Machine-learning estimates, not calculations

NdSF(001) grown on GaSe(0001) (P63/mmc) by ML-predicted r2SCAN+rVV10 -> work of separation 0.24 J m⁻²
VH2(110) grown on Hf(0001) by ML-predicted r2SCAN+rVV10 -> work of separation 3.55 J m⁻²
Fd-3m MgCu2(110) on P63/mmc Mg(0001) by ML-predicted r2SCAN+rVV10 -> work of separation 2.14 J m⁻²
Ge3N4(10-10) grown on LiZnN(110) by ML-predicted r2SCAN+rVV10 -> work of separation 2.42 J m⁻²
ThGe(100) grown on CdSnP2(100) by ML-predicted r2SCAN+rVV10 (remark: this method failed a lab check: work of separation) -> work of separation 1.38 J m⁻²
NbGe2(0001) grown on SrMg2As2(0001) by ML-predicted r2SCAN+rVV10 (remark: this method failed a lab check: work of separation) -> work of separation 1.22 J m⁻²
cubic La(111) grown on Tc(10-11) by ML-predicted r2SCAN+rVV10 -> work of separation 3.54 J m⁻²
La(001) on Al2SiO5(001) (andalusite structure) by ML-predicted r2SCAN+rVV10 (remark: this method failed a lab check: a work of adhesion's change between two substrates) -> work of separation 1.84 J m⁻²
Ru2Si(001) grown on WC(10-10) by ML-predicted r2SCAN+rVV10 -> work of separation 4.42 J m⁻²
Ti2GaC(0001) grown on Ni2Si(001) by ML-predicted r2SCAN+rVV10 -> work of separation 4.61 J m⁻²
PtCoO2(0001) grown on Tm(10-11) by ML-predicted r2SCAN+rVV10 -> work of separation 6.47 J m⁻²
SnSb2Te4(0001) grown on Sr3GaN3(0001) by ML-predicted r2SCAN+rVV10 -> work of separation 0.6 J m⁻²
V3Sb(100) grown on RbAlF4(001) by ML-predicted r2SCAN+rVV10 (remark: this method failed a lab check: work of separation) -> work of separation 0.27 J m⁻²
NbAu2(10-11) grown on polar orthorhombic ZrO2(110) by ML-predicted r2SCAN+rVV10 (remark: this method failed a lab check: work of separation) -> work of separation 1.9 J m⁻²
WTe2(001) grown on Nb3Pt(111) by ML-predicted r2SCAN+rVV10 -> work of separation 2.16 J m⁻²
Pmn21 WTe2(001) on P-3m1 SrMg2Sb2(10-11) by ML-predicted r2SCAN+rVV10 (remark: this method failed a lab check: work of separation) -> work of separation 0.31 J m⁻²